Estimated by a model fitted to DFT

Formula & Theory & Remark & Result \\
\hline
rhombohedral PdCoO2(01-12)/cubic LaZn(111) interface & ML-r²SCAN+rVV10 & - & ideal work of separation (W_sep) 2.76 J m⁻² \\
orthorhombic PtO2(100)/cubic BaSe(100) interface & ML-r²SCAN+rVV10 & - & ideal work of separation (W_sep) 1.42 J m⁻² \\
cubic TmAu(100)/cubic BP(110) interface & ML-r²SCAN+rVV10 & this method failed a lab check: work of separation & ideal work of separation (W_sep) 2.85 J m⁻² \\
rhombohedral Bi3Se4(0001)/hexagonal Ti3Al(0001) interface & ML-r²SCAN+rVV10 & - & ideal work of separation (W_sep) 2.92 J m⁻² \\
Ag(001) on Ti-ended Ti2GaC(0001) (211 MAX structure) & ML-r²SCAN+rVV10 & this method has passed no lab check, and failed one on pairs that react & separation work 3.32 J m⁻² \\
tetragonal TiAl3(112)/cubic Li(110) interface & ML-r²SCAN+rVV10 & - & ideal work of separation (W_sep) 1.69 J m⁻² \\
orthorhombic BeO2H2(011)/orthorhombic Ca2Ge(001) interface & ML-r²SCAN+rVV10 & - & ideal work of separation (W_sep) 0.73 J m⁻² \\
I4/mmm NbPd3(112) on R-3m LiCoO2(10-14) & ML-r²SCAN+rVV10 & this method failed a lab check: work of separation & ideal work of separation (W_sep) 2.47 J m⁻² \\
interface between Cu3Au(111) and orthorhombic perovskite-type LaGaO3(120) & ML-r²SCAN+rVV10 & this method failed a lab check: a work of adhesion's change between two substrates & separation work 1.1 J m⁻² \\
Fd-3m Ge(110) on Immm Sr2PdO3(001) & ML-r²SCAN+rVV10 & - & ideal work of separation (W_sep) 0.59 J m⁻² \\
interface between Pt(001) and bismite-type Bi2O3(−101) & ML-r²SCAN+rVV10 & this method failed a lab check: a work of adhesion's change between two substrates & separation work 1.29 J m⁻² \\
orthorhombic Co2Si(001)/tetragonal ZrSiS(001) interface & ML-r²SCAN+rVV10 & - & ideal work of separation (W_sep) 1.51 J m⁻² \\
Pm-3m LuPd(110) on P63/mcm Zr5Si3(10-10) & ML-r²SCAN+rVV10 & - & ideal work of separation (W_sep) 2.86 J m⁻² \\
Zr(0001) on Ni2B(112) (CuAl2 structure) & ML-r²SCAN+rVV10 & this method has passed no lab check, and failed one on pairs that react & separation work 4.84 J m⁻² \\
hexagonal YB2(10-10)/orthorhombic SrSi6N8(010) interface & ML-r²SCAN+rVV10 & this method failed a lab check: work of separation & ideal work of separation (W_sep) 3.21 J m⁻² \\
tetragonal TaMoN(001)/hexagonal Be(0001) interface & ML-r²SCAN+rVV10 & - & ideal work of separation (W_sep) 1.72 J m⁻² \\
P21/m TaS3(10-2) on I41/amd Sn(101) & ML-r²SCAN+rVV10 & - & ideal work of separation (W_sep) 0.34 J m⁻² \\
hexagonal PtSn(10-10)/trigonal PtTe2(0001) interface & ML-r²SCAN+rVV10 & - & ideal work of separation (W_sep) 0.67 J m⁻² \\
Pm-3n Mo3Ga(111) on P63/mmc Ta2GaC(0001) & ML-r²SCAN+rVV10 & - & ideal work of separation (W_sep) 4.85 J m⁻² \\
Fd-3m NdPt2(100) on P4/nmm LiOH(001) & ML-r²SCAN+rVV10 & this method failed a lab check: work of separation & ideal work of separation (W_sep) 0.91 J m⁻² \\
cubic LaB6(111)/tetragonal AlInAs2(100) [zincblende (110)] interface & ML-r²SCAN+rVV10 & this method failed a lab check: work of separation & ideal work of separation (W_sep) 0.77 J m⁻² \\
P6/mmm MgB2(10-10) on Imm2 SrSi6N8(010) & ML-r²SCAN+rVV10 & this method failed a lab check: work of separation & ideal work of separation (W_sep) 2.71 J m⁻² \\
hexagonal Nb2GaC(0001)/orthorhombic Bi2O2S(110) interface & ML-r²SCAN+rVV10 & this method failed a lab check: work of separation & ideal work of separation (W_sep) 3.11 J m⁻² \\
cubic Ti3AlN(100)/cubic NbO(110) interface & ML-r²SCAN+rVV10 & - & ideal work of separation (W_sep) 2.27 J m⁻² \\